Surrogate-model predictions

ML-r2SCAN+rVV10 predicts that hexagonal Hf₅Ge₃(101̄0) on a rutile RuO₂(100) substrate has a work of separation of 5.5 J/m².

ML-r2SCAN+rVV10 predicts that Pm-3m AuZn(100) on Pm-3m BaMoO3(100) has a work of separation of 1.6 J/m².

ML-r2SCAN+rVV10 predicts that cubic Yb(110) on an orthorhombic ScGe(111) substrate has a work of separation of 1.5 J/m².

ML-r2SCAN+rVV10 gives hexagonal MnSb(101̄0) on an orthorhombic Ag₂SO₄(011) substrate (remark: this method failed a lab check: work of separation) a work of separation of 1 J/m².

ML-r2SCAN+rVV10 gives a Sr(111)/layered boron nitride-type BN(0001) stack (remark: this method failed its lab check) a work of separation of 0.3 J/m².

ML-r2SCAN+rVV10 predicts that antifluorite K₂Te(110) on a rhombohedral Ga₇Te₁₀(011̄2) substrate has a work of separation of 0.6 J/m².

ML-r2SCAN+rVV10 predicts that perovskite Ti₃AlC(111) on a hexagonal MoSe₂(0001) substrate (remark: this method failed a lab check: work of separation) has a work of separation of 1.5 J/m².

ML-r2SCAN+rVV10 gives rhombohedral Ni₃Se₂(101̄1) on a cubic LaCd(110) substrate a work of separation of 2 J/m².

ML-r2SCAN+rVV10 predicts that hexagonal LaCu₂(101̄1) on an orthorhombic PtGe₂(010) substrate has a work of separation of 2.2 J/m².

ML-r2SCAN+rVV10 predicts that cubic LuRh₂(110) on an orthorhombic Ba₂ZnSb₂(011) substrate (remark: this method failed a lab check: work of separation) has a work of separation of 2.1 J/m².

ML-r2SCAN+rVV10 predicts that hexagonal Ru(101̄1) on a wurtz-stannite Cu₂HgSiSe₄(010) substrate (remark: this method failed a lab check: work of separation) has a work of separation of 2.1 J/m².

ML-r2SCAN+rVV10 predicts that bcc Cs(100) on a bcc V(100) substrate has a work of separation of 0.7 J/m².